# Properties predicted by machine learning for possibly hypothetical materials (not simulated directly)

We ran ML-r2SCAN+rVV10 on CaGd6CoICl11 (P-1, no. 2) (at a temperature of 300 K) and found that its lattice contribution to thermal conductivity in the isotopically pure limit is 1.16 W/m-K. When a dilute Cr solute in Ge (Fm-3m) is calculated with ML-r²SCAN, the enthalpy of dissolution of the solute from its elemental form is 0.88 eV.